Calculated results with some random noise added

Calculations on nitrogen on the oxygen site adjacent to magnesium on the zirconium site (N_O–Mg_Zr) in monoclinic zirconia with approximate HSE yield an association energy ((Mg_Zr–N_O)^0 formed from Mg_Zr^2- + N_O^2+, positive = bound) of 1.37 eV.

Calculations on an indium vacancy defect adjacent to carbon on the phosphorus site (Vac_In–C_P) in ZB indium phosphide with approximate HSE (remark: C_P–v_In(0) can rearrange into a lower defect; C_P–v_In can rearrange into a lower defect; v_In can rearrange into a lower defect) yield an association energy (Fermi energy at mid-gap, positive = bound) of 0.98 eV.

With approximate HSE, we obtain for B on C's site next to S on C's site in 4H-SiC (space group P63mc) an association energy (Fermi energy at the valence band edge, positive = bound) of 0.46 eV.

With approximate HSE, we obtain for La on Al's site next to Zn on Al's site in α-Al2O3 (space group R-3c) (remark: the host may rearrange around La_Al–Zn_Al(+2)) an association energy ((La_Al–Zn_Al)^2+ formed from La_Al^+ + Zn_Al^+, positive = bound) of 0.76 eV.

Calculations on lutetium on the hafnium site adjacent to indium on the hafnium site (Lu_Hf–In_Hf) in monoclinic hafnium oxide (space group P21/c) with approximate HSE (remark: the host may rearrange around In_Hf–Lu_Hf(0)) yield an association energy (neutral defects, positive = bound) of 1.05 eV.

With approximate HSE, we obtain for zirconium on the silicon site adjacent to arsenic on the silicon site (Zr_Si–As_Si) in α-quartz silica (space group P3221) (remark: the host may rearrange around As_Si–Zr_Si(-1)) an association energy ((As_Si–Zr_Si)^- formed from As_Si^- + Zr_Si^0, positive = bound) of 1.1 eV.

With approximate HSE, we obtain for the hydrogen interstitial adjacent to carbon on the oxygen site (H_i–C_O) in bixbyite indium oxide (space group Ia-3) an association energy (Fermi energy at the conduction band edge, positive = bound) of 0.88 eV.

Calculations on a nitrogen vacancy defect adjacent to oxygen on the nitrogen site (Vac_N–O_N) in beta-silicon nitride with approximate HSE yield an association energy ((O_N–Vac_N)^2+ formed from O_N^+ + Vac_N^+, positive = bound) of -0.59 eV.